Approximate values: calculated results with some random noise added.

In this work, the dopant segregation energy (interface minus Si bulk) for Sn substituting for Ge or Si at the Si/Si$_{0.75}$Ge$_{0.25}$(001) interface (0.41×10¹⁴ per cm²) (remark: the alloy is an ordered stand-in) at the approximate r²SCAN level is about -0.06 eV.
The approximate HSE value of the (0/2-) level's depth below the conduction band minimum for the complex formed by a vacant antimony site and a beryllium-for-gallium substitution in GaSb (remark: the host may rearrange around Be_Ga–v_Sb(-2)) is 0.3 eV.
Our approximate r²SCAN estimate of the energy change on moving the impurity from the interior of In$_{0.5}$Ga$_{0.5}$P to the interior of In$_{0.5}$Al$_{0.5}$P for substitutional B on the Al, Ga or In site at the In$_{0.5}$Al$_{0.5}$P/In$_{0.5}$Ga$_{0.5}$P(001) heterointerface (1.55×10¹⁴ per cm²) is 0.0 eV.
For the (3+/2+) level's depth below the conduction band minimum for the complex formed by a nitrogen interstitial and a tin-for-hafnium substitution in monoclinic HfO$_2$, the approximate HSE value is 4.6 eV.
Question: For the tungsten–vacancy pair moving on the nickel sublattice in NiSi (Pnma, orthorhombic), what is the energy of the highest saddle point for an impurity jump in approximate r²SCAN? Answer: 2.1 eV.
We report the approximate r²SCAN migration barrier for 3D diffusion for vanadium migration by the interstitial mechanism in TiO2 (I41/amd, anatase, charge +5) as 1.25 eV.
In this work, the VBO (Al$_{0.5625}$Ga$_{0.4375}$N relative to In$_{0.1875}$Al$_{0.8125}$N) for the Al$_{0.5625}$Ga$_{0.4375}$N/In$_{0.1875}$Al$_{0.8125}$N heterojunction, pseudomorphic on GaN(0001) (remark: this method failed a lab check: barrier for holes) at the approximate HSE06 + SOC level is about -0.1 eV.
If approximate HSE is used for the complex formed by an oxygen interstitial and a magnesium-for-silicon substitution in 4H-SiC, the resulting E$_{bind}$ for neutral pair from neutral constituents (isolated defects minus complex) is 1.71 eV.
For an oxygen divacancy in theta-Al$_2$O$_3$, approximate PBE0 gives the (0/-) level relative to the valence band maximum as 6.4 eV.
The predicted migration barrier for 3D diffusion for diffusion of interstitial fluorine in BN (F-43m, zinc-blende, q = +1) (remark: r2SCAN's barrier changed by +0.38 eV from the smaller supercell to the larger, so it may not be converged in the cell's size), using approximate HSE, is about 2.43 eV.
Checked the approximate r²SCAN (0 1 0) in-plane migration barrier (upper bound) for diffusion of interstitial tantalum in ZrO$_2$ (P2$_1$/c, monoclinic, q = +5) (remark: The lowest form's or the saddle's largest moves, in the smaller cell and then in HSE06, add up to over 0.8 Å, so HSE06's value is less sure) and got about 2.10 eV.
